ML estimates for materials that may not exist

Calculations on amorphous silicon germanium boron lanthanum oxide (Ge/(Si+Ge+B+La) = 0.18, B/(Si+Ge+B+La) = 0.14, La/(Si+Ge+B+La) = 0.11) with ML-DFT-r2SCAN (remark: a learned potential made the glass) yield a static dielectric constant ε_0 of 5.86.

Calculations on the (110) surface of PrSi6 (Pm-3m) with ML-DFT-r2SCAN yield a vacuum work function of 4.05 eV.